Estimated by a model fitted to DFT

Compound, Space group, System, Theory, Migration barrier [eV]
lithium metatantalate, R3c, "As_i migration, rhombohedral, 3+ charge state", ML-HSE, 1.84
carborundum, P63mc, "As_i migration, 4H, 3+ charge state", estimated r²SCAN, 2.4